Machine-learning estimates for known or invented materials (not first-principles results):

We ran ML-r2SCAN meta-GGA on Ba5Rh6Sc (#12) and found that its estimated electronic band gap is 0.0 eV.

When a PbTiO3/PbSnxTi1−xO3 (x = 0.5) heterostructure, coherently strained to (001)-oriented NaSbO3 is calculated with an ML model of a dielectric-dependent hybrid+SOC (remark: this method failed a lab check), the valence band lineup (PbTiO3 measured from PbSn0.5Ti0.5O3) is 0.3 eV.

When Li4SrCaGe2O8 (Pbcm) is calculated with ML-r2SCAN meta-GGA (remark: without LO-TO splitting), the ω_max(Γ) is 825 1/cm.

When Cs2Pd3Se4 (Fmmm) is calculated with ML-r2SCAN+rVV10, the valence-band hole effective mass is 1.5 m_e.

When the F4GaIO(1 1 1) surface (#62) is calculated with ML-r2SCAN+rVV10, the surface energy per unit area is 0.5 J/m².

When bilayer CrLiAs2S6 is calculated with ML-r2SCAN+rVV10 (remark: this method failed a lab check), the W_sep is 0.25 J/m².

We ran ML-r2SCAN+rVV10 on F6SrZn2 (#60) and found that its estimated electronic band gap is 5.1 eV.

We ran ML-r2SCAN meta-GGA on platinum diselenide (PtSe2) (#205) and found that its resistivity ρ at 300 K is 47 micro-ohm cm.

We ran ML-r2SCAN+rVV10 on hexagonal WSe2(0001) on CaF2-type NiSi2(110) (remark: this method failed a lab check) and found that its ideal work of separation is 0.4 J/m².

When 1L GaS supported on ZrN(100) is calculated with ML-r2SCAN+rVV10 with HSE06 band edges (remark: this method failed a lab check), the Schottky barrier height for electrons is 0.4 eV.

We ran ML-r2SCAN meta-GGA on Ca2MoNiO6 (#36) and found that its electron band mass is 5 m_e.

We ran ML-r2SCAN meta-GGA on a crystalline Pb3TaN4 electrode on a-ZrO2, with 7 O/nm² at the interface (remark: a learned potential made the glass; this method failed a lab check) and found that its effective workfunction Φ_eff is 4.8 eV.

We ran ML-r2SCAN meta-GGA on Se8Zr5 (#8) and found that its shear modulus is 34 GPa.

When the BaSc2Se4(0 1 1) surface (#66) (from the bulk band edges) is calculated with ML-r2SCAN+rVV10, the valence band maximum below the vacuum level is 5.7 eV.

We ran ML-r2SCAN+rVV10 with HSE06 band edges on cation-ordered rock-salt Li3NbO4(100) covered by grossite CaAl4O7(110) and found that its valence band lineup (CaAl4O7 measured from Li3NbO4) is 0.4 eV.

We ran ML-r2SCAN with HSE06 band edges on a F dopant on a S site in copper thiophosphate (Cu3PS4) (#31) (in the growth regime where the defect forms most readily) (remark: further charges may be stable) and found that its formation energy for EF in the middle of the band gap is 1.5 eV.